Predictions of a model fitted to DFT for materials that may not exist (not first-principles results).

When Ba$_{3}$Ca$_{2}$Bi$_{4}$ in No. 12 is calculated with ML-r2SCAN+rVV10, the elastic shear modulus is 15.6 GPa. We ran ML-r2SCAN with HSE06's shift on amorphous Ti50Pb50 oxide (remark: a learned potential made the glass; this method failed a lab check) and found that its predicted Tauc gap is 3.48 eV. We ran ML-r²SCAN on SrZnSnHgO5 in No. 63 and found that its E$_{form}$ is -1.72 eV/atom. We ran ML-r²SCAN on Co$_{3}$Mo/a-SiO$_{2}$ (remark: a learned potential made the glass; this method failed a lab check) and found that its effective work function is 4.23 eV. When Nb(110) on Ti-ended Ti2AlC(0001) (211 MAX structure) is calculated with ML-r2SCAN+rVV10 (remark: this method failed a lab check), the ideal work of separation (W$_{sep}$) is 4.56 J/m^2. We ran ML-r²SCAN on crystalline FeTa on amorphous HfO2 (remark: a learned potential made the glass) and found that its unrelaxed W$_{sep}$ is 3.45 J/m^2. We ran ML-r²SCAN on the (11-1) surface of Ca2B2O5 in P21/c (from the bulk band edges) and found that its E$_{vac}$ − E$_{VBM}$ is 6.06 eV. When La$_{2}$O$_{3}$–SiO$_{2}$–Ta$_{2}$O$_{5}$–TiO$_{2}$ glass (27.6 mol% La$_{2}$O$_{3}$, 42.8 mol% SiO$_{2}$, 10.3 mol% Ta$_{2}$O$_{5}$, 19.3 mol% TiO$_{2}$) is calculated with ML-r²SCAN (remark: a learned potential made the glass), the predicted electronic gap counting tail states is 3.66 eV. We ran ML-r2SCAN+U on MgFeF$_{4}$ in No. 15 (at 300 K) and found that its lattice thermal conductivity without isotope scattering is 4.8 W m⁻¹ K⁻¹. When an aluminum (001)/rock salt-structured titanium nitride (001) stack is calculated with ML-r2SCAN+rVV10 (remark: this method failed a lab check), the ideal work of separation (W$_{sep}$) is 1.39 J/m^2. When NaTaO$_{3}$ in No. 173 is calculated with ML-PBEsol, the optical dielectric constant is 4.69. We ran ML-r²SCAN on Lu3Zn in Pm-3m and found that its elastic shear modulus is 37.3 GPa. When Sn$_{2}$InTe(110) surface in No. 225 is calculated with ML-r²SCAN, the workfunction is 4.18 eV. We ran ML-r2SCAN with HSE06 band edges on an Er$_{3}$Si$_{5}$/zinc oxide (10-10) Schottky contact (remark: this method failed a lab check; 4f levels left out) and found that its barrier height Φ$_{Bn}$ is -0.40 eV. When a neutral calcium monovacancy (V$_{Ca}$) in Ca$_{3}$Co$_{3}$N$_{5}$ in No. 2 (Ca-rich) is calculated with ML-r²SCAN, the E$_{form}$ is 4.21 eV. We ran ML-RPBE on CaRhSi$_{2}$(001) surface in No. 62 and found that its adsorption energy of atomic hydrogen at the GGA-RPBE level is -0.37 eV. When InBN$_{2}$ in No. 26 is calculated with ML-r²SCAN (remark: without LO-TO splitting), the highest optical phonon frequency at Γ is 1143 cm⁻¹. When Y$_{5}$Bi$_{4}$As in No. 87 is calculated with ML-HSE06, the predicted band-gap energy is 0.00 eV. When Ti on Ta's site in Ba4Ta2O9 in P63/m (in the growth that favours it most) is calculated with ML-r2SCAN with HSE06 band edges (remark: further charges may be stable), the energy of defect formation with the Fermi level at the gap centre is 0.04 eV. When the (010) surface of MgSr2Se3 in Cc is calculated with ML-r2SCAN+rVV10, the surface energy is 0.62 J/m^2. When BiY3Te6 in P4/mmm is calculated with ML-r2SCAN+rVV10, the E$_{form}$ is -1.23 eV/atom. We ran ML-r²SCAN on a dilute Sb dopant in Mn in No. 213 and found that its solution energy relative to the elemental solute is -0.15 eV. When BL NiS$_{3}$ is calculated with ML-r2SCAN+rVV10 (remark: this method failed a lab check), the interfacial work of separation is 0.402 J/m^2. We ran ML-r2SCAN+rVV10 on CaHI$_{2}$ in No. 12 and found that its average LTC at 300 K excluding isotope scattering, from r2SCAN Boltzmann transport calculations is 1.34 W m⁻¹ K⁻¹.